Surrogate-model predictions

Crystal; Space group; System; Theory; Remark; Result
monoclinic HfO2; -; one Y atom in place of a host Hf atom adjacent to a vacancy left by a missing Hf atom; surrogate HSE06; shallow levels aren't counted; -3/-5 level relative to the VBM 2.42 eV
alpha-Al2O3; R-3c; Li on Al's site next to interstitial F; ML-HSE06; shallow levels aren't counted; transition level above valence band (+1/0) 0.72 eV
rhombohedral LaAlO3; -; C on Al's site next to interstitial Cl; surrogate HSE06; shallow levels aren't counted; E(+1/0) − E_VBM 2.75 eV
wurtzite AlN; P63mc; complex of Ge substituting for Al and Mo on the Al site; ML-HSE06; shallow levels aren't counted; ε(0/-1) above the valence band maximum 4.59 eV
β-Si3N4; -; P on Si's site next to Sr on Si's site; ML-predicted HSE06; shallow levels aren't counted; 0/-1 level, VBM-referenced 1.66 eV
rutile SnO2; -; Hf_Sn substitutional defect and one Si atom in place of a host O atom side by side; ML-predicted HSE06; shallow levels aren't counted; +4/+2 ionization level above the VBM 1.6 eV
wurtzite GaN; P63mc; F substituting for N next to a Si atom occupying a N site; ML-predicted HSE06; shallow levels aren't counted; ε(+2/+1) referenced to the valence band edge 0.56 eV
zircon (ZrSiO4); -; one Mg atom in place of a host Zr atom and Y on the Zr sublattice on neighbouring sites; ML-predicted HSE06; shallow levels aren't counted; location of ε(-1/-2) above the valence band edge 1.39 eV
monoclinic Ga2O3; -; Zn-on-Ga substitution in the first coordination shell of an interstitial O atom; ML-predicted HSE06; shallow levels aren't counted; 0/-1 level relative to the VBM 2.09 eV
2H-WS2; -; Ca_W substitutional defect next to an interstitial Fe atom; ML-estimated HSE06; shallow levels aren't counted; 0/-1 level relative to the VBM 1.17 eV
zinc-blende GaAs; -; single P atom replacing Ga adjacent to substitutional Sc on the Ga site; ML-predicted HSE06; shallow levels aren't counted; thermodynamic +2/0 level above the valence band 0.82 eV
silicon; -; Na at an interstitial site next to a single Cu interstitial; ML-estimated HSE06; shallow levels aren't counted; position of the +1/0 level above the VBM 0.95 eV
α-quartz SiO2; -; complex of P at a Si site and interstitial K; estimated HSE06; shallow levels aren't counted; position of the 0/-2 level above the VBM 7.41 eV
anatase TiO2; -; nearest-neighbour configuration of the O monovacancy and substitutional C on the O site; ML-estimated HSE06; shallow levels aren't counted; position of the +8/+6 level above the VBM 2.19 eV
hexagonal La2O3; P-3m1; nearest-neighbor pair of an extra, interstitial nickel atom and carbon on the oxygen site; ML-estimated HSE06; shallow levels aren't counted; (+2/+1) level measured from the valence band maximum 2.93 eV
wurtzite BeO; -; substitutional C on the O sublattice paired with a F atom occupying an O site; ML-HSE06; shallow levels aren't counted; location of ε(+2/+1) above the valence band edge 2.19 eV